A fitted model's guesses for known or invented materials (not calculations).

Crystal	Functional	Remark	W_sep [J/m^2]
orthorhombic BaTiO3(010)/Y3TaO7(110)	ML-r2SCAN+rVV10	this method failed a lab check	1.8
AlF3(0001)/La2O2Se(0001)	ML-r2SCAN+rVV10	this method failed a lab check	1.2
TaNi2(112)/CaS(100), lattice match 2	ML-r2SCAN+rVV10	this method failed a lab check	1.7
Cu(110)/Cu2ZnGeTe4(001)	ML-r2SCAN+rVV10	this method failed a lab check	1.9
Nd2O3(0001)/AgAlS2(101)	ML-r2SCAN+rVV10	this method failed a lab check	1.2
MgRh2O4(100)/PbS(100), lattice match 2	ML-r2SCAN+rVV10	this method failed a lab check	1.7
Co2MnSn(110)/Ca3WO6(010)	ML-r2SCAN+rVV10	this method failed a lab check	1.3
SrMg(100)/BaNbO3(100)	ML-r2SCAN+rVV10	this method failed a lab check	1.7
P4/mmm TiAlN2(001) [rock salt (100)] on R-3m Al4C3(0001)	ML-r2SCAN+rVV10	this method failed a lab check	1.9
NaInSe2(10-14)/bcc W(110)	ML-r2SCAN+rVV10	this method failed a lab check	2.4
Fm-3m PaN(100) on F-43m TiPtGe(100)	ML-r2SCAN+rVV10	this method failed a lab check	2.6
TeO2(100)/WC(10-10)	ML-r2SCAN+rVV10	this method failed a lab check	0.6
Cmcm BaZnOS(110) on Pm-3m MgPd(111), fit 2	ML-r2SCAN+rVV10	this method failed a lab check	1.9
TiSb2(110)/FeS2(100)	ML-r2SCAN+rVV10	this method failed a lab check	1.6
HfRu(110)/SrBi2O4(100)	ML-r2SCAN+rVV10	this method failed a lab check	1.5
P-3m1 La2O3(0001) on Pm-3m Ca3PN(110)	ML-r2SCAN+rVV10	this method failed a lab check	0.7
KrF2(112)/MgPdF6(01-12)	ML-r2SCAN+rVV10	this method failed a lab check	0.5
FeSe2(010)/SiGe(110)	ML-r2SCAN+rVV10	this method failed a lab check	1.7
Au(110)/V2AlC(0001)	ML-r2SCAN+rVV10	this method failed a lab check	4.2
Pd(100)/Ru(0001)	ML-r2SCAN+rVV10	this method failed a lab check	4.8
Zr(0001)/KAlF4(102)	ML-r2SCAN+rVV10	this method failed a lab check	0.8
SnF3(100)/Mo3B2(100)	ML-r2SCAN+rVV10	this method failed a lab check	1.8
BaPdS2(110)/CuInSe2(110)	ML-r2SCAN+rVV10	this method failed a lab check	0.6
LaCuO2(01-12)/rhombohedral LaAlO3(10-14)	ML-r2SCAN+rVV10	this method failed a lab check	1.3